crystal & space group & functional & hole mass [m_e] \\
\hline
Mg$_{30}$NiMnO$_{32}$ & P4/mmm, tetragonal & ML-r²SCAN+U & 16 \\
Si4GeCN8 & R-3m & ML-r2SCAN meta-GGA & 1.4 \\
CsPrTe$_2$ & R$\bar{3}$m, rhombohedral & ML-r²SCAN+rVV10 & 0.6 \\
Sr2Cu2AlF12 & P-1 & ML-r2SCAN meta-GGA & 15 \\
ScGaHfO$_5$ & P2$_1$, monoclinic & ML-r²SCAN+rVV10 & 2.9 \\
ordered In$_{1.5}$Ga$_{0.5}$F$_3$ & Fmmm, orthorhombic & ML-r2SCAN meta-GGA & 0.9 \\
SrCdBPdAuF$_{15}$ & P$\bar{1}$, triclinic & ML-r2SCAN meta-GGA & 22 \\
CaPbCu$_2$F$_8$ & P4/mcc, tetragonal & ML-r²SCAN+U & 7 \\